Estimated by a model fitted to DFT

- MgGeN2(010) [Pna2_1] on top of TiP2S6(100) [Fdd2]: estimated r2SCAN+rVV10 work of separation W_sep 0.4 J/m²
- R-3m NaInSe2(10-11) on Fd-3m Ge(100): estimated r2SCAN+rVV10 work of separation W_sep 0.9 J/m²
- MgCu2(100) [Fd-3m] on top of CoSi(100) [P2_13]: estimated r2SCAN+rVV10 work of separation W_sep 2.7 J/m²
- MoB(001) [I4_1/amd] on top of LiF(100) [Fm-3m]: estimated r2SCAN+rVV10 (remark: this method failed a lab check: work of separation) work of separation W_sep 0.3 J/m²
- Rh(001) coating on anti-CdI2-structured Ta2C(01−11): estimated r2SCAN+rVV10 (remark: this method has passed no lab check, and failed one on pairs that react) work of separation W_sep 5.1 J/m²
- Cu3Au(111) coating on Nb-ended aluminium diboride-structured NbB2(0001): estimated r2SCAN+rVV10 (remark: this method has passed no lab check, and failed one on pairs that react) work of separation W_sep 4.1 J/m²
- TiSi(110) [Pnma] on top of Ba5Ta4O15(0001) [P-3m1]: estimated r2SCAN+rVV10 (remark: this method failed a lab check: work of separation) work of separation W_sep 1 J/m²
- GeO2(10-10) [P3_121] on top of LaGaO3(110) [Pnma]: estimated r2SCAN+rVV10 work of separation W_sep 2.3 J/m²
- Im-3m K(111) on F-43m ZnS(111)A: estimated r2SCAN+rVV10 (remark: this method failed a lab check: work of separation) work of separation W_sep 0.9 J/m²
- R-3m Sr2NI(0001) on I41/amd CaCrO4(100): estimated r2SCAN+rVV10 work of separation W_sep 0.2 J/m²
- Pt2Ge(10-10) [P-62m] on top of NbRu(101) [P4/mmm]: estimated r2SCAN+rVV10 work of separation W_sep 4.3 J/m²
- P6/mmm YCu5(0001) on P42/nmc HfO2(001): estimated r2SCAN+rVV10 (remark: this method failed a lab check: work of separation) work of separation W_sep 1.6 J/m²
- BeAl2O4(100) [Pnma] on top of GeO2(101) [P4_2/mnm]: estimated r2SCAN+rVV10 work of separation W_sep 2.6 J/m²
- Pm-3m HoTl(110) on P63/mcm Nb5N6(0001): estimated r2SCAN+rVV10 work of separation W_sep 2.5 J/m²
- TaN(10-10) [P-6m2] on top of VH2(110) [Fm-3m]: estimated r2SCAN+rVV10 work of separation W_sep 3.4 J/m²
- Ga2O3(100) [C2/m] on top of BaSb2O6(11-20) [P-31m]: estimated r2SCAN+rVV10 work of separation W_sep 1.5 J/m²
- Ti5Al2C3(0001) [R-3m] on top of Li2Te(111) [Fm-3m]: estimated r2SCAN+rVV10 (remark: this method failed a lab check: work of separation) work of separation W_sep 1.2 J/m²
- GdNbO4(110) [C2/c] on top of AlN(10-10) [P6_3mc]: estimated r2SCAN+rVV10 work of separation W_sep 1.9 J/m²
- C2/m CoGe(001) on Im-3m K(100): estimated r2SCAN+rVV10 work of separation W_sep 1.2 J/m²
- Pnma NiGe(101) on Fm-3m Li3Sb(111): estimated r2SCAN+rVV10 (remark: this method failed a lab check: work of separation) work of separation W_sep 1.5 J/m²
- Tl(0001) coating on ZrO2(210) (polar orthorhombic hafnia type): estimated r2SCAN+rVV10 (remark: this method failed a lab check: a work of adhesion's change between two substrates) work of separation W_sep 0.6 J/m²
- Rh(111) coating on ZrO2(110) (polar orthorhombic hafnia type): estimated r2SCAN+rVV10 (remark: this method failed a lab check: a work of adhesion's change between two substrates) work of separation W_sep 1.8 J/m²
- Zr3Te(100) [I-4] on top of Ga2AsP(001) [P-4m2] [zincblende (100)]: estimated r2SCAN+rVV10 (remark: this method failed a lab check: work of separation) work of separation W_sep 2.6 J/m²
- Ti(0001) coating on rock salt-structured TaC(001): estimated r2SCAN+rVV10 (remark: this method has passed no lab check, and failed one on pairs that react) work of separation W_sep 3.9 J/m²
- Mg(0001) [P6_3/mmc] on top of LaOF(101) [P4/nmm]: estimated r2SCAN+rVV10 (remark: this method failed a lab check: work of separation) work of separation W_sep 0.6 J/m²
- C(100) [Fd-3m] on top of NdSF(001) [P4/nmm]: estimated r2SCAN+rVV10 work of separation W_sep 1.6 J/m²
- Be(0001) [P6_3/mmc] on top of SiC2N4(111) [Pn-3m]: estimated r2SCAN+rVV10 (remark: this method failed a lab check: work of separation) work of separation W_sep 1.2 J/m²
- I4/mcm Ni2B(110) on I-42m Cu2CdSiTe4(110): estimated r2SCAN+rVV10 (remark: this method failed a lab check: work of separation) work of separation W_sep 2.2 J/m²
- YPt3(110) [Pm-3m] on top of Mg3NF3(100) [Pm-3m]: estimated r2SCAN+rVV10 (remark: this method failed a lab check: work of separation) work of separation W_sep 1.9 J/m²
- Al(111) [Fm-3m] on top of Pd2B(101) [Pnnm]: estimated r2SCAN+rVV10 work of separation W_sep 2.8 J/m²
- Be(0001) on N-ended Ti3AlN(001) (antiperovskite structure): estimated r2SCAN+rVV10 (remark: this method has passed no lab check, and failed one on pairs that react) work of separation W_sep 2.8 J/m²
- Co2MnSn(100) [Fm-3m] on top of Ta2AlC(0001) [P6_3/mmc]: estimated r2SCAN+rVV10 work of separation W_sep 5.2 J/m²